A fitted model's guesses for known or invented materials (not first-principles results)

ML-HSE06 hybrid DFT run on (010) Hf₃N₂O₃ surface (space group Cmcm, orthorhombic), from the bulk band edges finished: ionisation energy = 7.00 eV
ML-r2SCAN+U run on Co₃O₈Yb₂ (space group C2, monoclinic) finished: electronic contribution to the dielectric constant = 6.73
ML-r2SCANh run on Hf2MoO7 (space group R3m) (remark: without LO-TO splitting) finished: maximum zone-center phonon frequency (no LO-TO splitting) = 1000 cm-1
ML-r2SCAN+rVV10 run on P3121 Te(10-10) on P4/nmm BiOF(001) (remark: this method failed a lab check) finished: work of separation per unit area = 0.30 J/m2
ML-HSE06 + spin-orbit coupling run on In₀.₀₆₂₅Ga₀.₉₃₇₅As₀.₈₁₂₅Sb₀.₁₈₇₅/Al₀.₈₇₅Ga₀.₁₂₅As₀.₆₂₅Sb₀.₃₇₅ heterojunction (substrate: AlAs(001)) (remark: this method failed a lab check) finished: VBO (In₀.₀₆₂₅Ga₀.₉₃₇₅As₀.₈₁₂₅Sb₀.₁₈₇₅ relative to Al₀.₈₇₅Ga₀.₁₂₅As₀.₆₂₅Sb₀.₃₇₅) = 0.16 eV
ML-r2SCAN meta-GGA run on SbSc₃ (space group I-4, tetragonal) finished: αV/3 at 300 K = 11.6 ppm/°C
ML-r2SCAN meta-GGA run on (10-11) Ca₂₃GeO₂₄Sb₈Yb₈ surface (space group P3, trigonal) finished: E_surf = 0.89 J/m2
ML-r2SCAN+rVV10 run on (001) AgLa₂Pt surface (space group Amm2, orthorhombic) finished: E_surf = 0.92 J/m2
ML-RPBE run on (10-10) As₃BZr₅ surface (space group P6₃/mcm, hexagonal) finished: DFT-RPBE adsorption energy E_ads of H = -0.81 eV
ML-r2SCAN+rVV10 run on HfN(100)/1L GaS contact finished: unrelaxed W_sep = 1.91 J/m2
ML-r2SCAN+rVV10, without spin-orbit coupling, averaged at 300 K, over all directions run on NaPSe₂ (space group C2/c, monoclinic) finished: average hole effective mass = 1.33 m0
ML-r2SCAN+rVV10 run on CaLaPS (space group R3m), (01-15) surface finished: E_surf = 0.92 J/m2
ML-r2SCAN meta-GGA run on C₅Sc₃Ta₃ (space group Cm, monoclinic) finished: bulk modulus K = 199 GPa
ML-r2SCAN+rVV10 run on melt-quenched amorphous (Ga₂O₃)₀.₄₄₈(SnO₂)₀.₅₀₇(Y₂O₃)₀.₀₄₅ (remark: a learned potential made the glass) finished: mass density ρm = 5.84 g/cc
ML-r2SCAN+rVV10 run on melt-quenched amorphous Sb₂₁Te₅₁S₂₈ (at.%) (remark: a learned potential made the glass) finished: tensile modulus = 20.1 GPa
ML-r2SCAN meta-GGA run on KLiO₃Pu (space group P2₁/m, monoclinic) (remark: without LO-TO splitting) finished: maximum zone-center phonon frequency (no LO-TO splitting) = 622 cm-1
ML-r2SCAN with HSE06 band edges run on Cu₂Sb deposited on Ga₂AsP(110) (remark: this method failed a lab check) finished: electron Schottky barrier = 1.17 eV
ML-HSE06 + spin-orbit coupling run on Al₀.₆₂₅Ga₀.₃₇₅As₀.₈₇₅P₀.₁₂₅/AlAsP (P fraction 0.1875) heterojunction (substrate: In₀.₃₇₅Ga₀.₆₂₅As(001)) (remark: this method failed a lab check) finished: CBO (AlAs₀.₈₁₂₅P₀.₁₈₇₅ relative to Al₀.₆₂₅Ga₀.₃₇₅As₀.₈₇₅P₀.₁₂₅) = -0.18 eV
ML-r2SCAN+D3 run on melt-quenched amorphous Si₁₁As₄₁Te₄₈ (at.%) (remark: a learned potential made the glass) finished: energy of formation per atom = 0.09 eV per atom
ML-r2SCAN with HSE06 band edges run on Sc₃Se₆Y (space group P2₁/m, monoclinic), phosphorus replacing selenium (P_Se) (remark: further charges may be stable) finished: charge-state transition level (+1/0) referenced to the VBM = 0.14 eV
ML-HSE06 hybrid DFT run on InIrCl6 (space group C2), Cl vacancy (remark: further charges may be stable) finished: charge-state transition level (+1/0) referenced to the VBM = 1.07 eV
ML-r2SCAN+rVV10 run on Si18H16CuNa2O16 (space group P-1) finished: bulk modulus K = 24.9 GPa
ML-r2SCAN meta-GGA run on melt-quenched amorphous (Al₂O₃)₀.₂₆₇(Y₂O₃)₀.₂₆(SiO₂)₀.₄₇₃ (remark: a learned potential made the glass) finished: estimated Eg including tail states = 4.52 eV
ML-r2SCAN meta-GGA run on AcAg₂Ti₃ (space group Pmma, orthorhombic) finished: shear modulus μ = 29.8 GPa